MnGd2FrF9 in P-1, No. 2 / ML-DFT-r2SCAN / estimated energy band gap 3.25 eV
Tl2Li3Br5 in C2/m, No. 12 / ML-r2SCAN+rVV10 / estimated energy band gap 3.40 eV